These notes report only estimates from a machine-learned model of what the named methods would give, not calculations or measurements. Some random noise has been added.

The value we adopt for the estimated HSE06 hybrid DFT binding energy (positive if they attract) (between neutral defects) of interstitial S next to interstitial Ti in h-BN (P63/mmc) is 4.6 eV.
System: a nearest-neighbor Ba_Ga–S_O pair in beta-Ga2O3; functional: estimated HSE06 hybrid DFT; binding energy E_b for neutral pair from neutral constituents (energy released on pairing): about -0.24 eV.
System: the Nb-Co pair (Nb_Al–Co_i) in wurtzite AlN; functional: estimated HSE06 hybrid DFT; E_bind for neutral defects (> 0 is attractive): 0.5 eV.
Estimated E_bind (positive means attraction) for neutral defects for interstitial Ag next to interstitial Cu in α-quartz SiO2 (P3221) (estimated HSE06 hybrid DFT): 0.67 eV.
If you need the pairing energy (energy released on pairing) for neutral defects for the (Pt_In–Zn_i) defect complex in indium phosphide (InP), estimated HSE06 hybrid DFT gives 1.1 eV.
For reference, the estimated HSE06 hybrid DFT binding energy (positive if they attract) (between neutral defects) for a defect pair of lithium at an interstitial site and a magnesium atom occupying a tin lattice site in rutile tin(IV) oxide is 3.2 eV.
Note that the estimated HSE06 hybrid DFT binding energy E_b (neutral defects, energy released on pairing) for the (Co_Al–Re_Al) defect complex in AlN is 1.4 eV.
Question: For the Li_Cd–Cr_Cd complex in CdTe, what is the Eb (neutral pair from neutral constituents, positive if bound) in estimated HSE06 hybrid DFT? Answer: about 1.35 eV.
Turning to the cobalt–molybdenum complex (Coᵢ–Mo_W) in 2H-tungsten(IV) sulfide, the estimated HSE06 hybrid DFT binding energy of the complex (neutral defects, energy released on pairing) amounts to 1.13 eV.
Q: What is the estimated HSE06 hybrid DFT binding energy E_b (positive means attraction) for neutral pair from neutral constituents for interstitial Cu next to interstitial Pd in 2H-WSe2 (P63/mmc)? A: 0.79 eV.
We consider an As–Ru defect pair (As<sub>F</sub>–Ru<sub>i</sub>) in calcium difluoride (Fm-3m), for which the estimated HSE06 hybrid DFT association energy for neutral defects (> 0 is attractive) is 5.77 eV.
Q: What is the estimated HSE06 hybrid DFT binding energy (energy released on pairing) for neutral defects for bromine substituting for oxygen complexed with nickel at an interstitial site (Br_{O}–Ni_{i}) in C-type Sc2O3? A: -0.2 eV.
This section concerns Cd on Zn's site next to interstitial O in wurtzite ZnO (P63mc), whose association energy (energy cost of separating the pair) for neutral pair from neutral constituents in estimated HSE06 hybrid DFT is -0.13 eV.
[estimated HSE06 hybrid DFT] The association energy (energy released on pairing) for neutral pair from neutral constituents for a defect pair of Au on the Zn site and F on the O site in B4 ZnO is about 2.8 eV.
Based on estimated HSE06 hybrid DFT, the association energy for neutral defects (positive means attraction) for Cl on O's site next to interstitial Ru in wurtzite ZnO (P63mc) is estimated at -0.41 eV.
According to estimated HSE06 hybrid DFT, the E_b for neutral defects (energy cost of separating the pair) for the chlorine-zirconium pair (Clᵢ–Zrᵢ) in cubic Sc₂O₃ equals 5.1 eV.
Result for the Sc_i-Si_In associate in CuAu-I ordered In0.5Ga0.5As (an ordered alloy), estimated HSE06 hybrid DFT level, binding energy (positive if they attract) (between neutral defects): about -0.5 eV.
For a Cu interstitial defect complexed with a vanadium interstitial defect in alpha-gallium mononitride, the estimated HSE06 hybrid DFT pair binding energy for neutral pair from neutral constituents (positive if bound) is 0.8 eV.
